Surrogate-model predictions for possibly hypothetical materials

ML-r2SCAN gives a neutral vacancy on the Ni sublattice (V_Ni) in Ni3PF3 [Pm-3m, cubic] (Ni-rich) a unrelaxed formation energy of 1.02 eV.